These calculated values have been blurred a little, so none is exact

approximate r2SCAN gives Ag migration by the interstitial mechanism in SrTiO3 (I4/mcm) (tetragonal, charge +1) an E_mig for 3D diffusion of 1.32 eV. approximate r2SCAN predicts that Zr migration by the interstitial mechanism in Ge (Fd-3m) (diamond-cubic, charge +2, unpaired electrons: 2) has an E_mig for 3D diffusion of 1.55 eV. approximate r2SCAN predicts that interstitial vanadium diffusion in SiC (No. 216) (3C, 2+ charge state, unpaired electrons: 3) (remark: If the spin changes on the way, to 1 unpaired electrons, the barrier in r2SCAN could be as low as 2.49 eV; If the spin changes on the way, to 1 unpaired electrons, the barrier in HSE06 could be as low as 2.58 eV) has an E_mig for 3D diffusion of 3.2 eV. approximate HSE06 gives Mo(i) diffusion in Al2O3 (No. 12) (θ-phase, 2+ charge state, unpaired electrons: 2) a ΔEm ([0 1 0] direction) of 0.94 eV. approximate r2SCAN gives gold-vacancy-assisted migration of gold-site indium in Au (No. 225) (fcc) an E_mig for 3D diffusion of 0.71 eV. approximate HSE06 gives zirconium-vacancy-assisted migration of zirconium-site tantalum in ZrO2 (No. 14) (monoclinic, 3- charge state) a ΔEm ([0 0 1] direction) of 3.23 eV. approximate HSE06 gives Fe(i) diffusion in HfSiO4 (No. 141) (zircon-type, neutral charge state, unpaired electrons: 2) a ΔEm ([0 0 1] direction) of 1.1 eV. approximate r2SCAN predicts that C migration by the interstitial mechanism in Sc2O3 (Ia-3) (bixbyite, charge +4) has an E_mig for 3D diffusion of 1.61 eV. approximate r2SCAN gives Hf migration by the interstitial mechanism in In2O3 (Ia-3) (bixbyite, charge +4) (remark: In r2SCAN a form with the displaced host atom further from the guest, or the host further rearranged, lies up to 0.9 eV below the lowest compact form) an E_mig for 3D diffusion of 1.68 eV. approximate r2SCAN gives P migration by the interstitial mechanism in CaF2 (Fm-3m) (fluorite-type, charge +5) (remark: 7 of the search's elastic bands or relaxations gave no result, which could hide a lower path; In r2SCAN a form with the displaced host atom further from the guest, or the host further rearranged, lies up to 0.1 eV below the lowest compact form; In r2SCAN the search met a form with two or more host atoms on other elements' sites, 2.6 eV under the path's top) an E_mig for 3D diffusion of 2.8 eV. approximate HSE06 gives sulfur-vacancy-assisted migration of sulfur-site nitrogen in WS2 (No. 194) (bulk 2H, 1- charge state) a migration barrier within the (0 0 1) plane of 3.03 eV. approximate r2SCAN gives zinc-vacancy-assisted migration of zinc-site copper in ZnSe (No. 216) (zinc-blende, 3- charge state) (remark: The guest and the vacancy have formal charges of one sign, so they may repel, and be kept together only by the definition) an E_mig for 3D diffusion of 0.9 eV. approximate r2SCAN predicts that Cl(i) diffusion in GaP (No. 216) (zinc-blende, 1+ charge state) has an E_mig for 3D diffusion of 1.44 eV. approximate r2SCAN predicts that N migration by the interstitial mechanism in TiO2 (P42/mnm) (rutile, charge +3) has an E_mig for 3D diffusion of 1.33 eV. approximate r2SCAN predicts that Pt migration by the interstitial mechanism in ZnO (P63mc) (wurtzite, charge +1, unpaired electrons: 1) has a migration barrier within the (0 0 1) plane of 1.2 eV. approximate HSE06 predicts that F(i) diffusion in LaAlO3 (No. 167) (rhombohedral, 1- charge state) has an E_mig for 3D diffusion of 0.88 eV. approximate r2SCAN predicts that Au(i) diffusion in MoS2 (No. 194) (bulk 2H, 1+ charge state) (remark: r2SCAN's barrier changed by -0.11 eV from the smaller supercell to the larger, so it may not be converged in the cell's size) has a migration barrier within the (0 0 1) plane of 0.04 eV. approximate r2SCAN predicts that He migration by the interstitial mechanism in InP (F-43m) (zinc-blende, charge 0) has an E_mig for 3D diffusion of 0.68 eV. approximate r2SCAN predicts that boron-vacancy-assisted migration of boron-site beryllium in BN (No. 216) (zinc-blende, 4- charge state) (remark: The guest and the vacancy have formal charges of one sign, so they may repel, and be kept together only by the definition) has an E_mig for 3D diffusion of 3.82 eV. approximate r2SCAN gives W(i) diffusion in ZnTe (No. 216) (zinc-blende, neutral charge state, unpaired electrons: 4) (remark: The search reached its limit of time before it had tried every likely hop, so a lower path is likelier than usual) an E_mig for 3D diffusion of 0.65 eV. approximate r2SCAN gives Sn(i) diffusion in GaSb (No. 216) (zinc-blende, 2+ charge state) an E_mig for 3D diffusion of 1.35 eV. approximate r2SCAN predicts that Zr(i) diffusion in ordered Si0.5Ge0.5 (No. 216) (ordered zinc-blende, neutral charge state, unpaired electrons: 2) has an E_mig for 3D diffusion of 2.37 eV. approximate r2SCAN gives H(i) diffusion in YOF (No. 166) (rhombohedral, 1+ charge state) a migration barrier within the (0 0 1) plane of 0.71 eV. approximate HSE06 gives W(i) diffusion in SnO (No. 129) (tetragonal, 2+ charge state, unpaired electrons: 2) (remark: The search reached its limit of time before it had tried every likely hop, so a lower path is likelier than usual; r2SCAN's barrier changed by +0.36 eV from the smaller supercell to the larger, so it may not be converged in the cell's size; If the spin changes on the way, to 0 unpaired electrons, the barrier in r2SCAN could be as low as 2.15 eV; If the spin changes on the way, to 0 unpaired electrons, the barrier in HSE06 could be as low as 2.08 eV) a migration barrier within the (0 0 1) plane of 2.5 eV. approximate r2SCAN predicts that Al(i) diffusion in Cu2O (No. 224) (cuprite, 3+ charge state) (remark: r2SCAN's barrier changed by +0.39 eV from the smaller supercell to the larger, so it may not be converged in the cell's size; The lowest form's or the saddle's largest moves, in the smaller cell and then in HSE06, add up to over 0.8 Å, so HSE06's value is less sure) has an E_mig for 3D diffusion of 0.7 eV. approximate r2SCAN gives Ca(i) diffusion in AlN (No. 186) (wurtzite, 2+ charge state) a migration barrier within the (0 0 1) plane of 0.83 eV. approximate r2SCAN gives ruthenium-vacancy-assisted migration of ruthenium-site germanium in Ru (No. 194) (hcp) an E_mig for 3D diffusion of 2.09 eV.